# Output of a DFT surrogate for possibly hypothetical materials

Calculations on the (1 0 0) facet of NaO6OsPb2 (space group #14) with ML-r²SCAN yield an E_surf of 0.48 J/m².
With an ML model of the study of adsorption in HSE06 (starting from r2SCAN+D4's structures), we obtain for the (110) surface of DyCu3Fe4O12 (space group Im-3) a hybrid-DFT (HSE06) adsorption energy for *H of -2.43 eV.